Throughout this document, values are a machine-learned model's estimates of what the named functional would produce, not calculations or measurements. Some random noise has been added.

Checked the ML-predicted r²SCAN segregation energy (best interface site versus semiconductor bulk, negative values favour pile-up) for an extra cobalt atom between lattice sites located at the Si(001)/V$_2$C boundary (remark: an idealized interface) and got -1.9 eV.
The ML-predicted r²SCAN functional places the segregation energy (negative when the best interface site is more stable than a site inside the semiconductor) for the Mn_i defect at the SiGe(110) face beneath a layer of Pt$_2$Si (remark: an idealized interface) at -2.1 eV.
Note on an interface between VH$_2$ and Si(001) containing selenium substituting for Si (remark: an idealized interface): dopant segregation energy (positive if the dopant prefers the semiconductor interior to every interface site) with ML-predicted r²SCAN is -2.3 eV.
In this work, the interfacial segregation energy for an interface between LaGe (relaxed from COD 7222537) and Si(111) containing an extra tantalum atom between lattice sites (remark: an idealized interface) at the ML-predicted r²SCAN level is -1.49 eV.
Entry for Rh$_2$Si on Si(110) with one magnesium atom in place of a host Si atom at the interface (remark: an idealized interface): ML-predicted r²SCAN segregation energy (dopant energy at the best interface site minus that inside the semiconductor) = -3.0 eV.
The dopant segregation energy that ML-predicted r²SCAN assigns to cobalt at an interstitial site at the interface of Si(110) with an overlayer of V$_3$Si (remark: an idealized interface) is -2.4 eV.
Turning to arsenic at a site normally held by Si at the interface between Rh$_2$Si and Si(110) (remark: an idealized interface), the ML-predicted r²SCAN dopant segregation energy (positive if the dopant prefers the semiconductor interior to every interface site) amounts to -1.0 eV.
Applied to the La$_5$Si$_3$/SiGe(001) heterointerface hosting lithium at an interstitial site (remark: an idealized interface), ML-predicted r²SCAN gives the minimum segregation energy (interface minus semiconductor interior, at the most favourable site) as -0.2 eV.
Question: For an extra chlorine atom between lattice sites where a-Ti$_{0.8}$B$_{0.2}$O$_{1.63}$N$_{0.18}$ meets SiGe(001) (remark: an idealized interface; a learned potential made the glass), what is the energy of segregation (dopant at the optimal interface site minus dopant in the semiconductor) in ML-predicted r²SCAN? Answer: -4.1 eV.
For one lithium atom in an interstitial position at the interface that Si(001) forms with BaSi$_6$ (relaxed from COD 8103027) (remark: an idealized interface), the dopant segregation energy (positive if the dopant prefers the semiconductor interior to every interface site) expected from ML-predicted r²SCAN is -0.7 eV.
This section concerns the boron-on-Si substitution located at the Si(001)/NiAs$_2$ (relaxed from COD 9012572) boundary (remark: an idealized interface), whose segregation energy (dopant energy at the best interface site minus that inside the semiconductor) in ML-predicted r²SCAN is -0.87 eV.
We report the ML-predicted r²SCAN interfacial dopant segregation energy for selenium at a site normally held by Si placed at the Ni$_2$B (relaxed from COD 1511265)-on-Si(111) interface (remark: an idealized interface) as about -1.7 eV.
With exchange and correlation described by ML-predicted r²SCAN, the segregation energy per dopant atom for phosphorus on the Si sublattice placed at the TiCu-on-Si(001) interface (remark: an idealized interface) is -2.0 eV.
In this work, the interfacial segregation energy (energy at the preferred interface site, taking the semiconductor interior as zero) for one fluorine atom in an interstitial position at the Si(001) face beneath a layer of Os (hcp) (remark: an idealized interface) at the ML-predicted r²SCAN level is about -1.3 eV.
As for PdGa$_5$ on Si(001) with the Fe_i defect at the interface (remark: an idealized interface), the segregation energy (negative when the best interface site is more stable than a site inside the semiconductor) with ML-predicted r²SCAN comes out at -2.3 eV.
With exchange and correlation described by ML-predicted r²SCAN, the segregation energy (dopant energy at the best interface site minus that inside the semiconductor) for the a-HfSiO$_4$/Si(001) interface with one tin atom in place of a host Si atom (remark: an idealized interface; a learned potential made the glass) is -0.12 eV.
The ML-predicted r²SCAN value of the segregation energy (negative when the best interface site is more stable than a site inside the semiconductor) for a substitutional nitrogen atom at the boundary between Si(001) and a film of a-Sc$_{0.8}$Y$_{0.2}$O$_{1.5}$ (remark: an idealized interface; a learned potential made the glass) is -1.6 eV.
